{"compound": "melt-quenched amorphous Al2O3-TiO2 (molar ratio 56.2:43.8)", "method": "ML-r²SCAN", "remark": "a learned potential made the glass", "total dielectric constant (electronic + ionic)": 13.0}
{"compound": "TmTl(100)/hexagonal CdSe(11-20) Schottky contact", "method": "ML-r2SCAN+rVV10 with HSE06 band edges", "remark": "this method failed a lab check; 4f levels left out", "n-type barrier height [eV]": -0.34}
{"compound": "Ga4RhSr", "space_group": "Cmcm", "system": "(010) facet", "method": "an ML model of the study of adsorption in HSE06+D4 (starting from r2SCAN's structures)", "ΔE_ads of Cl (HSE06-D4) [eV]": -1.92}
{"compound": "B4Ba5F2O10", "space_group": "C2/c", "method": "ML-HSE06", "predicted Eg [eV]": 6.10}
{"compound": "melt-quenched amorphous Te61Si18Ge14As7", "method": "ML-r²SCAN", "remark": "a learned potential made the glass", "total dielectric constant (electronic + ionic)": 15.8}
{"compound": "Th3Ti8Ga2S4", "space_group": "C2/m", "method": "ML-r²SCAN", "rigidity modulus [GPa]": 64}
{"compound": "Be6ScTi2", "space_group": "P6/mmm", "system": "(11-21) facet", "method": "ML-r²SCAN", "work function Φ [eV]": 3.96}
{"compound": "GaLa6Ni2O14Y", "space_group": "P6_3", "system": "at 300 K", "method": "ML-r²SCAN", "lattice thermal conductivity without isotope scattering [W/m·K]": 2.14}
{"compound": "YAu4ZnAl2", "space_group": "R-3m", "method": "ML-r²SCAN", "formation energy per atom [eV per atom]": -0.54}
{"compound": "aluminum", "space_group": "Cmce", "system": "dilute solid solution of scandium", "method": "ML-r2SCAN+rVV10", "enthalpy of solution from the pure element [eV]": -0.91}
{"compound": "1L WS2 covered by a-Zr0.6Ta0.4O2.2", "method": "ML-r2SCAN with hybrid band edges", "remark": "a learned potential made the glass; this method failed a lab check", "CBM of the insulator relative to the semiconductor [eV]": 1.04}
{"compound": "ordered In0.25Ga0.75P", "space_group": "C2", "method": "ML-r²SCAN", "Tr(κL)/3 of the isotopically pure material at 300 K (BTE, r2SCAN functional) [W/m·K]": 47}
{"compound": "barium selenide", "space_group": "Fm-3m", "system": "migration of the Ba vacancy, ion charge: 2, path: the easiest", "method": "ML-r2SCAN+rVV10 on a learned potential's paths", "migration energy ΔEm [eV]": 1.78}
{"compound": "BaNiPuS3", "space_group": "Cmcm", "method": "ML-GW (G0W0 from r2SCAN)", "predicted Eg [eV]": 0.38}
{"compound": "PbSe(111)/hexagonal MoTe2(0001) interface", "method": "ML-r2SCAN+rVV10", "remark": "this method failed a lab check", "interfacial work of separation [J/m²]": 0.26}
{"compound": "1L PbI2/Zr(0001) interface", "method": "ML-r2SCAN+rVV10", "unrelaxed W_sep [J/m²]": 2.90}
{"compound": "VO(CrO3)·H2O", "space_group": "P-1", "method": "ML-HSE06", "electronic contribution to the dielectric constant": 4.54}
{"compound": "Ir host with Ca solute at T = 500 K", "method": "ML-r²SCAN", "Gibbs free energy of grain boundary segregation [eV]": -1.52}
{"compound": "melt-quenched amorphous In2O3-Ga2O3-ZnO-SnO2 (molar ratio 24.3:22.8:42.6:10.3)", "method": "ML-r2SCAN+rVV10", "remark": "a learned potential made the glass", "energy of formation ΔEf [eV per atom]": -1.79}
{"compound": "Cs2TeS2", "space_group": "R-3m", "method": "ML-HSE06", "electronic contribution to the dielectric constant": 4.58}
{"compound": "BaMoO3(100)/MnPt(110) interface", "method": "ML-r2SCAN+rVV10", "remark": "this method failed a lab check", "interfacial work of separation [J/m²]": 2.30}
{"compound": "Br9Fr3Sb2", "space_group": "P-3m1", "method": "ML-r2SCAN+rVV10", "rigidity modulus [GPa]": 8.2}
{"compound": "GaAs/AlAs1−xPx (x = 0.125), pseudomorphic on Si0.09375Ge0.90625(001)", "method": "ML-HSE06 + spin-orbit coupling", "remark": "this method failed a lab check", "VBM of the first layer relative to the second layer [eV]": 0.64}
{"compound": "antimony sulfide iodide", "space_group": "Pnma", "method": "ML-r²SCAN", "rigidity modulus [GPa]": 9.2}
{"compound": "scandium tellurite", "space_group": "P2_1/c", "system": "(011) facet", "method": "ML-r²SCAN", "surface energy σ [J/m²]": 0.53}
{"compound": "BaLuNaTe3", "space_group": "Cmcm", "method": "ML-HSE06", "predicted Eg [eV]": 1.74}
{"compound": "Li3S6ScY2", "space_group": "C2/m", "system": "at 300 K", "method": "ML-r2SCAN+rVV10", "lattice thermal conductivity without isotope scattering [W/m·K]": 2.41}
{"compound": "TeY2Zn2", "space_group": "P-6m2", "method": "ML-r2SCAN+rVV10", "bulk elastic modulus [GPa]": 70}
{"compound": "H-terminated diamond(111) covered by Nb3Au", "method": "ML-r2SCAN with HSE06 band edges", "remark": "this method failed a lab check", "n-type barrier height [eV]": 4.68}
{"compound": "AsSe4Y5", "space_group": "Immm", "system": "(103) facet", "method": "ML-r2SCAN+rVV10", "work function Φ [eV]": 2.73}
{"compound": "ordered TlI0.6Br0.4", "space_group": "C2/m", "system": "migration of the Br vacancy, ion charge: -1, path: the easiest", "method": "ML-HSE06 on a learned potential's paths", "migration energy ΔEm [eV]": 0.83}
{"compound": "scandium(III) telluride", "space_group": "Fddd", "system": "Bi at an interstitial site (Bi(i))", "method": "ML-HSE06", "remark": "further charges may be stable", "transition level ε(+/0) measured from the VBM [eV]": 0.55}